Calculated results with some random noise added

At the approximate r2SCAN meta-GGA level, Ag diffusing interstitially in α-quartz GeO$_2$ (#152) (singly positive) shows a migration barrier along [0 0 1] of 0.06 eV.

At the approximate r2SCAN meta-GGA level, Ge diffusing interstitially in hexagonal BN (#194) (net charge 0, unpaired electrons: 2) shows a (0 0 1) in-plane migration barrier of 0.52 eV.